All values below are estimates from a machine-learned model of what the named method would give, not calculations or measurements. Some random noise has been added.

For a system consisting of a pair of adjacent defects in fluorite CaF2 comprising one P atom in place of a host Ca atom and interstitial Au (remark: all defects neutral), the surrogate HSE06 binding energy is 4.6 eV.
Density functional theory with surrogate HSE06 puts the binding energy (neutral pair relative to its separate neutral parts, positive if bound) for the Zn vacancy as a nearest neighbour of La on the Zn sublattice in zinc-blende ZnSe at about 3.2 eV.
For the nearest-neighbour pair of the Ag_i defect and one Ti atom in place of a host Sn atom in SnO (remark: all defects neutral), the defect-pair binding energy expected from surrogate HSE06 is about 0.61 eV.
For a system consisting of the nearest-neighbour pair of N at a site normally held by O and one Se atom in place of a host O atom in Ga2O3, the surrogate HSE06 neutral-pair binding energy is about 0.5 eV.
In the case of the nearest-neighbour pair of substitutional As on the O site and one Nb atom in an interstitial position in θ-Al2O3, the neutral complex binding energy from surrogate HSE06 is 4.94 eV.
Going by surrogate HSE06, the pairwise binding energy for hexagonal La2O3 with Li at an interstitial site sitting right next to an interstitial Mn atom (remark: all defects neutral) should be 0.95 eV.
The table lists the surrogate HSE06 neutral-pair binding energy for substitutional Cu on the Hf site and the Ta_i defect in adjacent positions in the polar orthorhombic HfO2 lattice as 8.04 eV.
The pair stabilization energy (energy saved by combining two neutral defects into a neutral complex) obtained with surrogate HSE06 for the 1NN complex of substitutional Nb on the Ga site with interstitial H in zinc-blende GaAs is about 1.51 eV.
In surrogate HSE06, the neutral-pair binding energy associated with Nb at an interstitial site and Ag at a site normally held by B on neighbouring sites in cubic BN is 5.3 eV.
Modelling a pair of adjacent defects in rhombohedral LaAlO3 comprising Mg substituting for La and the Mn_Al substitutional defect with surrogate HSE06, one finds that the complex binding energy (sum of the two neutral formation energies minus that of the neutral pair) is 0.6 eV.
Note that the surrogate HSE06 pair binding strength (energy by which the neutral pair lies below its separate neutral constituents) for S occupying one O site directly beside Cd at a site normally held by Ga in β-Ga2O3 is 0.33 eV.
Surrogate HSE06 puts the neutral binding energy (referenced to the two isolated neutral defects, positive if pairing is favoured) for rutile TiO2 containing Bi occupying one O site and the Bi-on-O substitution as nearest neighbours at 0.7 eV.
